Provenance: each value below was estimated by a machine-learned model emulating the named method, and none was calculated or measured. Some random noise has been added.

The ML-HSE06 prediction for the E_b (neutral defects, > 0 is attractive) of an iron–manganese defect pair (Fe(i)–Mn(i)) in Si is 1.41 eV.
ML-HSE06 binding energy (positive if they attract) (between neutral defects) for a Pt–Bi defect pair (Pt_Si–Bi_Ge) in zinc-blende SiGe (F-43m, cubic, long-range-ordered alloy): about 1.5 eV.
Entry for interstitial Cr next to interstitial W in diamond-cubic Ge (Fd-3m): ML-HSE06 pair binding energy for neutral pair from neutral constituents (positive if bound) = about 1.7 eV.
Going by ML-HSE06, the sequential binding energy (energy with which the preformed neutral cluster holds one further neutral interstitial) for a single lithium interstitial added to the dopant-decorated vacancy C2V in diamond cubic Si (Fd-3m) should be 2.4 eV.
For In at a substitutional site adjacent to Cu at a substitutional site in diamond cubic silicon, ML-HSE06 gives the binding energy of the complex for neutral defects (positive if bound) as about 0.9 eV.
Here the total binding energy (fully separated minus clustered, neutral charge states throughout) for a single Te3MgV defect in diamond-cubic Ge (Fd-3m) is given by ML-HSE06 as 8.66 eV.
Question: For a monovacancy with four Si substituted in its first shell in Ge (germanium) with the O_i defect attached, what is the neutral-interstitial binding energy in ML-HSE06? Answer: about 2.63 eV.
We consider a nearest-neighbor La_Ge–Taᵢ pair in zinc-blende SiGe (ordered mixed crystal), for which the ML-HSE06 pair binding energy (positive if bound) for neutral defects is 2.6 eV.
ML-HSE06 puts the complex binding energy (neutral pair from neutral constituents, isolated defects minus complex) for interstitial Na next to interstitial Zn in diamond-cubic Ge (Fd-3m) at 1.27 eV.
If ML-HSE06 is used for the C_i–Li_i center in Ge, the resulting E_bind (neutral pair from neutral constituents, isolated defects minus complex) is 1.18 eV.
Estimated E_bind for neutral defects (> 0 is attractive) for a defect pair of sulfur on the germanium site and zirconium on the germanium site in zinc-blende SiGe (an ordered alloy) (ML-HSE06): 1.1 eV.
Note that the ML-HSE06 interstitial detachment energy (cost of moving the added interstitial far from the cluster, all species neutral) for diamond-cubic Ge (Fd-3m) containing copper at an interstitial site attached to a vacancy decorated with one N on adjacent substitutional sites is 3.4 eV.
Property: interstitial binding energy (relative to the existing neutral cluster and a distant neutral interstitial, positive if bound); system: the defect in diamond-cubic Ge made by adding the Al_i defect to the vacancy-dopant cluster Al3V; ML-HSE06 value: about 3.52 eV.
The ML-HSE06 interstitial binding energy (relative to the existing neutral cluster and a distant neutral interstitial, positive if bound) for an interstitial oxygen atom held at a single Se2V defect in germanium (Ge) is about 1.8 eV.
In ML-HSE06, the overall cluster binding energy (all species neutral, positive when more stable than the fully separated parts) associated with a vacant site bordered by one Si and three Al in substitutional positions in diamond-cubic germanium (Fd-3m) is 1.42 eV.
